Learned estimates of DFT results (not simulated directly):

CaBeSi2As4 [I-4], Be vacancy, in the growth that favours it most | ML-r2SCAN with HSE06 band edges (remark: further charges may be stable) | formation energy with Fermi level in mid gap 0.5 eV
lanthanum tantalate [P2$_1$/c, No. 14], interstitial Au ($\mathrm{Au_{i}}$) | an ML model of the study of a defect (r2SCAN, against HSE06's band edges) (remark: further charges may be stable) | defect's formation energy in mid-gap, under the growth that favours it 3.4 eV
PtZnF$_6$ [R$\bar{3}$, No. 148], O atom occupying a F lattice site (OF), at the defect's most favorable μ limit | ML-r2SCAN with HSE06 band edges (remark: further charges may be stable) | formation energy with Fermi level in mid gap 1.6 eV
tungsten disulphide [P6$_3$/mmc, No. 194], interstitial H ($\mathrm{H_{i}}$), at the defect's most favorable μ limit | ML-r2SCAN+rVV10 with HSE06 band edges (remark: further charges may be stable) | formation energy with Fermi level in mid gap 2.2 eV
HfCe$_2$Se$_5$ [Pnma, No. 62], vacancy on the Se sublattice (VSe), at the defect's most favorable μ limit | ML-r2SCAN with HSE06 band edges (remark: further charges may be stable) | formation energy with Fermi level in mid gap 0.7 eV
HfZr3O8 [P-1], interstitial H | an ML model of the study of a defect (r2SCAN, against HSE06's band edges, with one trapped carrier's self-interaction removed) (remark: further charges may be stable) | defect's formation energy in mid-gap, under the growth that favours it 0.8 eV
SnRb$_3$S$_3$ [C2/m, No. 12], vacancy on the S sublattice (VS), at the defect's most favorable μ limit | ML-r2SCAN+rVV10 with HSE06 band edges (remark: further charges may be stable) | formation energy with Fermi level in mid gap 0.7 eV
Cd$_3$PrP$_3$ [P6$_3$/mmc, No. 194], native P interstitial ($\mathrm{P_{i}}$), at the defect's most favorable μ limit | ML-r2SCAN+rVV10 with HSE06 band edges (remark: further charges may be stable) | formation energy with Fermi level in mid gap 1.6 eV
SrHfO3 [Pnma], Cl on O's site, in the growth that favours it most | ML-r2SCAN with HSE06 band edges (remark: further charges may be stable) | formation energy with Fermi level in mid gap 0.7 eV
Lu2W3O12 [Pbcn], O on Lu's site, in the growth that favours it most | ML-r2SCAN with HSE06 band edges (remark: further charges may be stable) | formation energy with Fermi level in mid gap 4.6 eV
Cu2HgZn3Al2Te8 [C2], interstitial H | an ML model of the study of a defect (r2SCAN, against HSE06's band edges) (remark: further charges may be stable) | defect's formation energy in mid-gap, under the growth that favours it 1.7 eV
SnZrO$_4$ [Cmmm, No. 65], interstitial Na ($\mathrm{Na_{i}}$) | an ML model of the study of a defect (r2SCAN, against HSE06's band edges) (remark: further charges may be stable) | defect's formation energy in mid-gap, under the growth that favours it 1.0 eV
ZnBa$_5$O$_6$ [C2/m, No. 12], Zn antisite on the Ba site (ZnBa), at the defect's most favorable μ limit | ML-r2SCAN with HSE06 band edges (remark: further charges may be stable) | formation energy with Fermi level in mid gap 1.3 eV
GaCO$_3$ [Pnma, No. 62], vacancy on the O sublattice (VO), at the defect's most favorable μ limit | ML-r2SCAN with HSE06 band edges (remark: further charges may be stable) | formation energy with Fermi level in mid gap 2.2 eV
AlGaZnO$_4$ [Imma, No. 74], Pm atom occupying a Ga lattice site (PmGa) | an ML model of the study of a defect (r2SCAN, against HSE06's band edges) (remark: further charges may be stable) | defect's formation energy in mid-gap, under the growth that favours it 2.5 eV
In$_2$CuPS$_2$ [I$\bar{4}$m2, No. 119], Ti atom occupying a Cu lattice site (TiCu), at the defect's most favorable μ limit | ML-r2SCAN with HSE06 band edges (remark: further charges may be stable) | formation energy with Fermi level in mid gap 1.0 eV